Formula	Symmetry	Theory	Predicted VBM–CBM gap [eV]
Ag3AlSiO5	Pna2_1	ML-HSE	2.04
NaCdYb3Si3O12	P-3	ML-HSE	4.71
SrLaIrH6Te	P2/m	ML-HSE	2.48
Sb2OS2	C2/m	ML-DD-r2SCANH with spin-orbit coupling	2.09